Surrogate-model predictions

Task: estimate the ML-predicted r2SCAN meta-GGA result for vacancy-assisted diffusion of substitutional sodium on gallium sites in gallium phosphide (q = -5).
Answer: migration barrier 2.15 eV